Approximate values from a learned model for materials that may not exist.

According to ML-r2SCAN+rVV10, La8Ge3SbS4 [R-3m] has a reflectance (450 nm) of 31.9 %.